Estimated by a model fitted to DFT

Q: What does ML-hybrid DFT (HSE06) give for Ba incorporated on the Ga sublattice neighboring Si incorporated on the As sublattice (Ba<sub>Ga</sub>–Si<sub>As</sub>) in zinc-blende GaAs (F-43m) (remark: shallow levels aren't counted)?
A: The E<sub>CBM</sub> - E(0/−) is 0.71 eV.

Task: estimate the ML-predicted hybrid DFT (HSE06) result for Al on Ge's site next to C on Ge's site in α-quartz GeO2 (P3121) (remark: shallow levels aren't counted).
Answer: E<sub>CBM</sub> - E(+/0) 4.68 eV

Task: estimate the ML-estimated hybrid DFT (HSE06) result for Br incorporated on the Si sublattice neighboring Sb incorporated on the Si sublattice (Br<sub>Si</sub>–Sb<sub>Si</sub>) in zinc-blende Si<sub>0.5</sub>Ge<sub>0.5</sub> (an ordered alloy) (remark: shallow levels aren't counted).
Answer: E(2+/+) - E<sub>VBM</sub> 0.57 eV

Task: estimate the ML-predicted DFT (r2SCAN) result for Ga migration by the interstitial mechanism in C (Fd-3m) (diamond-cubic, charge 0).
Answer: migration barrier 3.51 eV